- As in an hcp Co matrix (T = 400 K): ML-r²SCAN free energy of segregation to grain boundaries -0.53 eV